Machine-learning estimates, not calculations

[ML-predicted HSE06] zinc-blende GaAs (F-43m), substitutional Ta on the Ga site and one O atom in place of a host As atom on neighbouring sites: fixed-charge binding energy (q = +1) = 1.14 eV
[estimated HSE06] bixbyite Sc2O3, nearest-neighbor pair of a Zn_Sc substitution and substitutional silicon on the oxygen sublattice (remark: shallow levels aren't counted): -1/-2 level below the conduction band minimum = 1.64 eV
[estimated HSE06] wurtzite ZnO, Re-on-Zn substitution with H at an interstitial site as its nearest neighbour: binding energy (positive if they attract) (Fermi level at mid-gap) = -1 eV
[estimated HSE06] orthorhombic Si2N2O, Au atom at an interstitial site in charge state 0: hopping barrier for long-range diffusion = 0.47 eV
[ML-estimated HSE06] β-Si3N4, complex of P occupying one N site and interstitial H at nearest-neighbour separation (remark: shallow levels aren't counted): energy of the +1/-1 transition above the valence band top = 3.29 eV
[ML-estimated HSE06] cassiterite (SnO2), 1NN complex of Ta occupying one Sn site with one Ta atom in place of a host Sn atom: binding energy (positive if they attract) (Ta_Sn(+1) + Ta_Sn(+1) → Ta_Sn–Ta_Sn(+2)) = -0.21 eV
[ML-r2SCAN] SiGe, Ru interstitial, q = +1, ordered zinc-blende: migration barrier = 0.89 eV
[ML-predicted HSE06] beta-Ga2O3 (C2/m), Fe_Ga-Sr_Ga complex: binding energy (attraction positive) for Fe_Ga(0) + Sr_Ga(0) → Fe_Ga–Sr_Ga(0) = 0.52 eV